Estimated by a model fitted to DFT

At the surrogate r2SCAN+rVV10 level, P63/mmc Mg(10-10) on Fm-3m LiBr(100) (remark: this method failed a lab check: work of separation) shows an interface separation energy of 0.23 J/m2.

According to surrogate r2SCAN+rVV10, a hexagonal Pm (0001)/cubic Al (100) junction has an interface separation energy of 2.48 J/m2.

According to surrogate r2SCAN+rVV10, a cubic TmTl (110)/cubic ZnS (110) junction (remark: this method failed a lab check: work of separation) has an interface separation energy of 1.61 J/m2.

At the surrogate r2SCAN+rVV10 level, a cubic HfRu (100)/cubic BaF₂ (111) junction (remark: this method failed a lab check: work of separation) shows an interface separation energy of 0.86 J/m2.